Calculated results with some random noise added

When Cl interstitial migration in β-gallium oxide (1+ charge state) is calculated with approximate r2SCAN, the [0 1 0] migration barrier is 0.6 eV.
We ran approximate r2SCAN on Ga migration by the interstitial mechanism in ZrSiO4 (I41/amd) (zircon-type, charge +3) and found that its [0 0 1] migration barrier is 0.23 eV.
We ran approximate HSE06 on Ti interstitial migration in 3C-silicon carbide (4+ charge state) and found that its 3D migration energy barrier Em is 3.61 eV.
When N interstitial migration in hexagonal lanthanum oxide (3+ charge state) is calculated with approximate r2SCAN, the 2D migration barrier in the (0 0 1) plane is 0.45 eV.
We ran approximate HSE06 on Be migration by the vacancy mechanism in AlN (P63mc) (wurtzite, on Al's site, paired with a vacancy of Al, charge -4) (remark: The guest and the vacancy have formal charges of one sign, so they may repel, and be kept together only by the definition) and found that its 2D migration barrier in the (0 0 1) plane is 1.63 eV.
When Cr interstitial migration in zinc-blende boron nitride (2+ charge state, unpaired electrons: 2) is calculated with approximate HSE06, the 3D migration energy barrier Em is 2.2 eV.
When Sb interstitial migration in orthorhombic yttrium fluoride (1- charge state) is calculated with approximate r2SCAN (remark: The r2SCAN search in 64 sites also met a path whose top is at only about 0.5 eV; The lowest form's or the saddle's largest moves, in the smaller cell and then in HSE06, add up to over 0.8 Å, so HSE06's value is less sure), the 2D migration barrier in the (0 1 0) plane is 0.63 eV.
We ran approximate HSE06 on Ga interstitial migration in fluorite-type calcium fluoride (3+ charge state) (remark: r2SCAN's barrier changed by -0.60 eV from the smaller supercell to the larger, so it may not be converged in the cell's size) and found that its 3D migration energy barrier Em is 1.73 eV.
When As migration by the interstitial mechanism in ZnS (F-43m) (zinc-blende, charge -1) is calculated with approximate HSE06, the 3D migration energy barrier Em is 0.58 eV.
When S migration by the vacancy mechanism in Al2O3 (R-3c) (corundum, on O's site, paired with a vacancy of O, charge 0) is calculated with approximate r2SCAN (remark: At the highest saddle the closed shell isn't the lowest electronic state), the 2D migration barrier in the (0 0 1) plane is 4.73 eV.
When Zn interstitial migration in β-silicon nitride (neutral charge state) is calculated with approximate HSE06, the [0 0 1] migration barrier is 0.18 eV.
We ran approximate r2SCAN on Zn interstitial migration in diamond-cubic silicon (neutral charge state) and found that its 3D migration energy barrier Em is 0.31 eV.
We ran approximate HSE06 on K interstitial migration in zircon-type hafnium silicate (1+ charge state) and found that its [0 0 1] migration barrier is 0.05 eV.
We ran approximate r2SCAN on O-vacancy-assisted migration of O-site C in polar orthorhombic hafnium oxide (2- charge state) and found that its [0 0 1] migration barrier is 3.04 eV.
When Se-vacancy-assisted migration of Se-site S in zinc-blende ZnSe (neutral charge state) is calculated with approximate r2SCAN, the 3D migration energy barrier Em is 2.82 eV.
When O migration by the interstitial mechanism in Ti (P63/mmc) (hcp) is calculated with approximate r2SCAN, the 3D migration energy barrier Em is 2.61 eV.